# ML estimates for materials that may not exist

crystal, space group, case, method, remark, result
orthorhombic CuPd₁₄Pt, No. 38, -, ML-r²SCAN, -, energy of formation 0.00 eV/atom
(111) cubic AgCa₂NSr surface, No. 221, -, ML-r²SCAN, -, work function 2.82 eV
crystalline MoAlN₂ gate on ZrO₂, -, -, ML-r²SCAN, a learned potential made the glass, unrelaxed work of separation 2.81 J/m²
(010) orthorhombic Al₅CaNiPd surface, No. 44, -, ML-r²SCAN, -, work function 4.17 eV
(411̄) monoclinic Br₃Cl₃Na₂Ru surface, No. 14, -, ML-r2SCAN+rVV10, -, surface energy 0.23 J/m2
orthorhombic B₇CoZr₃, No. 63, -, "ML-r2SCAN, quasi-harmonic to first order", -, mean linear thermal expansion at 300 K by r2SCAN 6.1 10⁻⁶/K
cubic Al₃Fe₅, No. 229, -, ML-r²SCAN, -, plasma frequency 5.19 eV
"melt-quenched amorphous Si–La–O–N (30 at.% Si, 10 at.% La, 30 at.% O and 30 at.% N)", -, -, ML-r²SCAN, a learned potential made the glass, static dielectric constant 12.0
I-42m Ag2BaGeS4(110) on Fm-3m CaS(100), -, -, ML-r2SCAN+rVV10 with HSE06 band edges, -, valence offset (film less substrate) 1.25 eV
"melt-quenched amorphous Ta–Hf–Ge–O–N (12.7 at.% Ta, 11.3 at.% Hf, 10.3 at.% Ge, 47.3 at.% O and 18.4 at.% N)", -, -, ML-r2SCAN+rVV10, a learned potential made the glass, density 7.81 g/cm³
tetragonal As₄CdGeIn₂, No. 121, tin atom occupying an indium lattice site (Sn_In), ML-DD-RSH-CAM, further charges may be stable, transition level above valence band (+1/0) 0.51 eV
(112̄) triclinic CoLi₃O₃ surface, No. 2, from the bulk band edges, ML-r2SCAN+U, -, ionization energy 4.86 eV
amorphous SiO₂/HfO₂ stack with an oxide layer whose cations are 50% magnesium and 50% ytterbium, -, -, ML-r²SCAN, a learned potential made the glass; this method failed a lab check; the HfO2 is largely crystalline, threshold shift -0.306 V
bcc Ta, -, dilute solid solution of zirconium, ML-r²SCAN, -, heat of solution from its element 0.67 eV
(015) orthorhombic AlCa₂Zn surface, No. 38, -, ML-r²SCAN, -, work function 3.05 eV
In₀.₃₇₅Ga₀.₆₂₅As₀.₈₁₂₅Sb₀.₁₈₇₅–In₀.₆₂₅Ga₀.₃₇₅As₀.₆₂₅Sb₀.₃₇₅ heterointerface grown on InP(001), -, -, ML-HSE06 + SOC, this method failed a lab check, hole barrier from the first layer into the second -0.29 eV
monoclinic AuSr, No. 12, -, ML-r²SCAN, -, phonon-limited resistivity at 300 K 24.9 μΩ cm
(112) orthorhombic Au₂BaZn₅ surface, No. 71, -, ML-r²SCAN, -, work function 3.54 eV
tetragonal Al₄Cu₃Y₂Zn, No. 115, "neutral zinc vacancy (V_Zn), Zn-rich conditions", ML-r²SCAN, -, defect formation energy 1.45 eV
hexagonal N₇Si₄SrY, No. 186, -, ML-r2SCAN+rVV10, -, bulk modulus 191 GPa
"melt-quenched amorphous B–La–Zr–O (25.8 at.% B, 9 at.% La, 4.3 at.% Zr and 60.9 at.% O)", -, -, ML-r2SCAN with HSE06's shift, a learned potential made the glass; this method failed a lab check, predicted Tauc gap 6.05 eV
Na5Ca4(AsO4)4F, I-4, -, "ML-r2SCAN, quasi-harmonic to first order", -, mean linear thermal expansion at 300 K by r2SCAN 17.9 10⁻⁶/K
Cu, Fm-3m, dilute Zr solute, ML-r²SCAN, -, heat of solution from its element 0.72 eV
trigonal K₃MoO₈V₂, No. 164, -, ML-HSE06, -, electronic permittivity 3.79